formula & space group & functional & remark & result \\
\hline
In$_7$BP$_7$N & No. 164 & ML-r2SCAN+rVV10 & - & average linear thermal expansion coefficient at room temperature 5 ppm/°C \\
GdIn$_{31}$O$_{48}$ & No. 3 & ML-r2SCAN+U and r2SCAN+U+rVV10 & - & high-frequency relative permittivity 4.3 \\
film of Fm$\bar{3}$m BaF$_2$(111) on Pm$\bar{3}$m RbHgF$_3$(100) & - & ML-r2SCAN+rVV10 with HSE06 band edges & - & E$_v$(film) - E$_v$(substrate) -2.2 eV \\
melt-quenched amorphous (La$_2$O$_3$)$_{0.739}$(SiO$_2$)$_{0.209}$(ZrO$_2$)$_{0.052}$ & - & ML-r2SCAN+rVV10 & a learned potential made the glass & mass per unit volume 5.9 g/cm^3 \\
NaPuO$_3$ & No. 57 & ML-r2SCAN+U & - & bulk modulus B 96 GPa \\
melt-quenched amorphous B$_{0.71}$Si$_{0.29}$O$_{1.52}$N$_{0.08}$ & - & ML-r2SCAN with HSE06's shift & a learned potential made the glass; this method failed a lab check & estimated optical band gap (Tauc) 6.8 eV \\
SmRu2 & P63/mmc & ML-r2SCAN & - & bare plasma frequency ω$_{pl}$ 3.8 eV \\
InP–In$_{0.75}$Ga$_{0.25}$P heterointerface, coherently strained to (001)-oriented InSb & - & ML-HSE06+SOC & this method failed a lab check & E$_v$(first layer) - E$_v$(second layer) -0.1 eV \\